# Properties predicted by machine learning (not simulated directly)

crystalline Zr₃TaN₄/amorphous HfO₂, interfacial oxygen 2 nm⁻² by ML-r2SCAN meta-GGA (remark: a learned potential made the glass) => work of separation with slabs frozen at the interface geometry 3.87 J/m^2
trigonal titanium indium plutonium nitride (Ti₂InPu₂N) (P3̄m1, #164), (011̄3) facet by ML-r2SCAN meta-GGA => surface energy γ 1.36 J/m^2
tetragonal In₂CdGeAs₄ (I4̄2m, #121), substitutional oxygen on the arsenic site by ML-HSE06 hybrid DFT (remark: further charges may be stable) => (+/0) CTL above the VBM 0.46 eV
P6₃/mmc GaSe(0001) on Fm3̄m Rb₂O(111) by ML-r2SCAN+rVV10 (remark: this method failed a lab check) => work per unit area to separate the interface into two free surfaces 0.28 J/m^2
(110) tetragonal Hf₂Al₃YCa₂O₁₂ surface (I4₁/acd, #142) by an ML model of the study of adsorption in HSE06 (starting from r2SCAN's structures) => DFT-HSE06 adsorption energy of atomic fluorine -1.21 eV
HfSn on AlGaSb2(110) by ML-r2SCAN with HSE06 band edges (remark: this method failed a lab check) => φBn 0.33 eV
K(110) on Ta2O5(111) (B-type pentoxide structure) by ML-r2SCAN+rVV10 (remark: this method failed a lab check) => reversible work per unit area to separate the interface into two free surfaces 0.87 J/m^2
MgZn2Cd2Te5 (I-4m2) by ML-r2SCAN+rVV10 (remark: without LO-TO splitting) => highest optical phonon frequency at Γ 282 1/cm
Mo₂N/ZnO(0001) by ML-r2SCAN with HSE06 band edges (remark: this method failed a lab check) => φBn -0.24 eV
La6Cu9Sn14Rh2 (P-4m2) by ML-r2SCAN meta-GGA => intraband plasma frequency 3.74 eV
rhombohedral thallium lanthanum oxide (TlLaO₂) (R3̄m, #166) by ML-HSE06 hybrid DFT => estimated E_gap 2.74 eV
monoclinic Sc₅CS₄ (C2/m, #12) by ML-optB86b-vdW => estimated E_gap 0.00 eV
triclinic potassium oxide (K₃O₅) (P1̄, #2) by ML-r2SCAN+rVV10 => ΔHf -1.02 eV atom⁻¹
Zr10B3Te2As (Pmmm) by ML-r2SCAN meta-GGA => K0 126 GPa
VN(110) covered by TiN(001) by ML-r2SCAN+rVV10 (remark: this method failed a lab check) => reversible work per unit area to separate the interface into two free surfaces 2.51 J/m^2
In(101) on LaOBr(001) (matlockite structure) by ML-r2SCAN+rVV10 with HSE06 band edges => φBn 1.23 eV